Machine-learning estimates, not calculations

According to ML-estimated r2SCAN+rVV10, cubic FeCo(110) deposited on mullite-type Bi₂Al₄O₉(010) (remark: this method failed a lab check: work of separation) has a work of separation (WoS) of 0.56 J m-2.
According to ML-estimated r2SCAN+rVV10, hexagonal TaSi₂(101̄0) deposited on orthorhombic CaBr₂(110) (remark: this method failed a lab check: work of separation) has a work of separation (WoS) of 0.61 J m-2.